Estimates, from a fitted model

For each compound: ML-estimated band gap [electron-volts]; ML-estimated formation enthalpy [eV/atom]
N2GeO = 3.99 -0.39
K3ZnBr5 = 5.46 -1.79
Ga1.95Cu0.05O3 = 4.60 -2.23
GaP0.7Bi0.3 = 0.94 -0.35
RbLaGeS4 = 3.44 -1.53
MgZn1.2Cd0.8Te3 = 2.31 -0.70
Sc1.8Ga0.2O3 = 6.00 -3.76
CuGa0.07In0.93Te2 = 1.01 -0.33